A fitted model's guesses for real and hypothetical materials (not simulated directly).

[ML-DFT (r2SCAN)] Cd2ZnSi2S7 (space group P-421m), at 300 K: 90% thermal conductivity accumulation frequency = 62.5 cm⁻¹
[ML-r2SCAN+rVV10 and r2SCAN] Sr₄OI₆ (space group P6₃mc, hexagonal): hydrostatic d coefficient magnitude = 0.66 pC/N